We used a machine-learned model to estimate what the named method would give for every value below; these are not calculations or measurements. Some random noise has been added.

As for Si containing the Co_i defect attached to a vacancy decorated with one In on adjacent substitutional sites, the capture energy (drop in energy on adding one neutral interstitial to the neutral cluster) with ML-predicted HSE06 comes out at 2.71 eV.
In the ML-predicted HSE06 description of a complex of vanadium on the Si sublattice and a single Na interstitial at nearest-neighbour separation in SiGe (F-43m), the neutral-pair binding energy (positive when the pair is more stable than its separate neutral parts) is about 0.81 eV.
Note on SiGe, ordered as zinc blende (the real alloy is random) containing one Li atom in place of a host Si atom and the Cu_Ge substitutional defect as nearest neighbours: binding energy (energy released when two neutral defects form a neutral pair) with ML-predicted HSE06 is 1.8 eV.
Q: What is the ML-predicted HSE06 total binding energy (energy released on assembling the neutral cluster from isolated neutral defects) for the BeSe3V cluster in Si? A: about 9.78 eV.
In the ML-predicted HSE06 description of the Mn interstitial and a substitutional Ti atom in adjacent positions in the germanium lattice, the binding energy (separated minus paired, all defects neutral) is about 2.54 eV.
What does ML-predicted HSE06 give for the interstitial-to-cluster binding energy of Mn at an interstitial site trapped by the vacancy-centred C4V cluster in Ge (remark: all defects neutral)? 3.19 eV.
Entry for the N_i defect and N at an interstitial site in adjacent positions in the germanium lattice (remark: all defects neutral): ML-predicted HSE06 defect-defect binding energy = 1.74 eV.
Here the neutral complex binding energy for F substituting for Ge with the Zr interstitial as its nearest neighbour in SiGe is given by ML-predicted HSE06 as 2.7 eV.
The ML-predicted HSE06 result for the binding energy (neutral pair relative to its separate neutral parts, positive if bound) of a defect pair in SiGe, ordered as zinc blende (the real alloy is random) with the S-on-Si substitution next to a single Na interstitial is about 0.5 eV.
At the ML-predicted HSE06 level, the pair stabilization energy (energy saved by combining two neutral defects into a neutral complex) for a defect pair in germanium with Hf at a site normally held by Ge next to an extra F atom between lattice sites is about 2.14 eV.
The neutral-pair binding energy (positive when the pair is more stable than its separate neutral parts) for F occupying one Ge site with the Ru_i defect as its nearest neighbour in Ge, according to ML-predicted HSE06, is 2.2 eV.
For a defect pair in SiGe with a single Pt atom replacing Ge next to substitutional Sn on the Si site, ML-predicted HSE06 gives the binding energy (cost of moving the two defects far apart, all species neutral) as 0.28 eV.
Note on the Cu interstitial and La occupying one Ge site on neighbouring sites in germanium: binding energy (drop in energy from two distant neutral defects to one neutral pair) with ML-predicted HSE06 is 1.9 eV.
For a dopant-vacancy complex of composition Si4V in germanium with the Li_i defect attached, the interstitial detachment energy (cost of moving the added interstitial far from the cluster, all species neutral) at the ML-predicted HSE06 level of theory is about 1.60 eV.
With exchange and correlation described by ML-predicted HSE06, the binding energy (separated minus paired, all defects neutral) for the 1NN complex of Bi occupying one Si site with Ca substituting for Si in SiGe, ordered as zinc blende (the real alloy is random) is about 1.5 eV.
Turning to the defect in silicon made by adding an interstitial Au atom to a single N4V defect (remark: all defects neutral), the ML-predicted HSE06 interstitial trapping energy amounts to about 1.5 eV.
